Calculated results with some random noise added

compound & system & method & remark & fixed-charge binding energy (q = +3) [eV] \\
\hline
m-HfO2 & S_O-H_i complex & approximate HSE06 & a level of S_O–H_i may be missing & 0.4 \\